crystal & space group & case & theory & remark & result \\
\hline
Ca$_{2}$Ni$_{7}$GaAs$_{3}$ & #119 & - & ML-DFT-r2SCAN & - & lowest bare plasma energy over all polarisations 1.21 eV \\
Li$_{6}$CaVAg$_{3}$Te$_{8}$ & #215 & - & ML-r2SCAN+rVV10 and r2SCAN & - & highest figure of merit for piezoelectric energy harvesting 0.94 GPa \\
ordered Ba$_{4}$Sb$_{0.5}$As$_{2.5}$ & #82 & - & ML-r2SCAN+rVV10 & - & C66 11.9 GPa \\
Ta$_{2}$Te$_{8}$I & #97 & - & ML-r2SCAN+rVV10 & - & cohesive energy E$_{c}$ including the spin-orbit interaction 3.44 eV atom⁻¹ \\
Pr9Ge7Br9O23 & R-3m & - & ML-r2SCAN+rVV10 & 4f moments left out & net magnetization 0.000 Bohr magnetons per atom \\
Cu6ErO8Cl & No. 121 & - & ML-r2SCAN+U & - & phonon contribution to the Helmholtz free energy (T = 100 K) 59.5 meV/atom \\
BaRbScTe$_{3}$ & #11 & T = 300 K & ML-r2SCAN+rVV10 & - & median mean free path of heat carriers 13.9 nm \\
SrIn$_{2}$O$_{4}$ & #227 & - & ML-DFT-r2SCAN & - & predicted E$_{g}$ (direct) 2.46 eV \\
NaBeAsO$_{4}$ & #33 & - & ML-DFT-r2SCAN & - & splitting of the top two valence bands 0.001 eV \\
Cu2ZnSiTe2S2 & Fmm2 & - & ML-DFT-r2SCAN & - & longitudinal sound velocity 4.61 km/s \\
La$_{2}$Sb$_{2}$Br$_{9}$Cl$_{3}$ & #5 & - & ML-r2SCAN+rVV10 shifted to the HSE06 gap & - & birefringence at 589 nm 0.106 \\
CuPtUO$_{6}$ & #15 & T = 300 K & ML-DFT-r2SCAN & - & median mean free path of heat carriers 32.7 nm \\
Cu$_{3}$VTe$_{3}$Se & #160 & - & ML-r2SCAN shifted to the HSE06 gap & - & birefringence at 589 nm 0.39 \\
LaRh3Bi2 & P6/mmm & - & ML-DFT-r2SCAN & - & longitudinal sound velocity 4.05 km/s \\
BaCuSbSe$_{3}$(023) slab & #63 & from the bulk band edges & ML-DFT-HSE06 & - & electron affinity 3.53 eV \\
K$_{2}$NaIrF$_{6}$ & #225 & - & ML-r2SCAN shifted to the HSE06 gap & - & refractive index at 589 nm 1.53 \\